Estimated by a model fitted to DFT

Vacancy-mediated W diffusion on the Si sublattice in diamond-cubic Si (charge state +1) was studied in ML-predicted r2SCAN, where its migration barrier equals 1.96 eV. N on C's site next to interstitial K in C [Fd-3m] was studied in ML-estimated HSE06, where its complex binding energy for neutral defects (positive = bound) equals 3.38 eV. Within ML-predicted HSE06, the (S(Ge) + Li(i)) complex in α-Ge is found to have a complex binding energy for S(Ge) (q = 0) + Li(i) (q = +1) → (S(Ge)–Li(i)) (q = +1) (positive = bound) of 0.61 eV. Within ML-predicted HSE06, the (Si(Ti) + W(Ti)) complex in anatase (TiO2) is found to have a complex binding energy for neutral defects (positive = bound) of 0.01 eV. Within ML-estimated HSE06, the (F(O) + Sr(La)) complex in hexagonal La2O3 [P-3m1, no. 164] is found to have a complex binding energy for F(O) (q = -1) + Sr(La) (q = -1) → (F(O)–Sr(La)) (q = -2) (positive = bound) of 0.09 eV. Within ML-estimated HSE06, the (Be(i) + Na(i)) complex in baddeleyite-type HfO2 is found to have a complex binding energy for Be(i) (q = +2) + Na(i) (q = +1) → (Be(i)–Na(i)) (q = +3) (positive = bound) of -0.26 eV. Within estimated HSE06, B on C's site next to Ta on C's site in 4H-SiC [P63mc] (remark: shallow levels aren't counted) is found to have a (+1/0) thermodynamic transition level above the valence band edge of 0.87 eV. Sr on Al's site next to a vacancy of Al in alpha-Al2O3 [R-3c] was studied in ML-HSE06 (remark: shallow levels aren't counted), where its (-3/-4) thermodynamic transition level above the valence band edge equals 2.89 eV. Interstitial W (W(i)) diffusion in tetragonal ZrO2 (charge state +4) was studied in ML-estimated HSE06, where its migration barrier equals 2.35 eV. Within ML-estimated HSE06, the (Mg(Ga) + Zr(Ga)) complex in wurtzite GaN is found to have a complex binding energy for Fermi level at the conduction band minimum (positive = bound) of 0.54 eV. Within estimated HSE06, the (Cl(N) + Zr(Al)) complex in wurtzite AlN (remark: shallow levels aren't counted) is found to have a (+1/0) thermodynamic transition level above the valence band edge of 5 eV. The (Si(Zn) + Li(i)) complex in cubic ZnSe was studied in ML-estimated HSE06 (remark: shallow levels aren't counted), where its (+3/+1) thermodynamic transition level above the valence band edge equals 1.47 eV. Mn on W's site next to Mo on W's site in 2H-WS2 [P63/mmc] was studied in ML-estimated HSE06, where its complex binding energy for neutral defects (positive = bound) equals -0.1 eV. Within ML-HSE06, the (Va(O) + Si(i)) complex in α-quartz SiO2 is found to have a complex binding energy for Va(O) (q = 0) + Si(i) (q = -1) → (Va(O)–Si(i)) (q = -1) (positive = bound) of 1.64 eV. The (C(Ga) + Mo(Ga)) complex in β-Ga2O3 was studied in ML-HSE06, where its complex binding energy for C(Ga) (q = +1) + Mo(Ga) (q = +1) → (C(Ga)–Mo(Ga)) (q = +2) (positive = bound) equals 0.19 eV. Within estimated HSE06, the (C(O) + Va(O)) complex in wurtzite ZnO [P63mc, no. 186] is found to have a complex binding energy for C(O) (q = +2) + Va(O) (q = +2) → (C(O)–Va(O)) (q = +4) (positive = bound) of -1.16 eV.